Estimated by a model fitted to DFT

We ran estimated r2SCAN+rVV10 on P63/m Nb3Se4(10-10) on Pnma Ni2Si(100) and found that its work of separation is 1.95 J/m². We ran estimated r2SCAN+rVV10 on the cubic ZrW2(110)/tetragonal ZnGeP2(110) interface (remark: this method failed a lab check: work of separation) and found that its work of separation is 4.06 J/m². We ran estimated r2SCAN+rVV10 on the Mo2N(100) (anti-anatase structure)–La(111) interface (remark: this method has passed no lab check, and failed one on pairs that react) and found that its work of separation is 2.56 J/m². We ran estimated r2SCAN+rVV10 on the hexagonal TaSi2(10-10)/cubic PtIn2(111) interface and found that its work of separation is 2.07 J/m².